A fitted model's guesses for known or invented materials (not simulated directly):

| crystal | symmetry | method | bulk modulus [GPa] |
|---|---|---|---|
| Y4NbSc | F-43m | ML-PBEsol | 54 |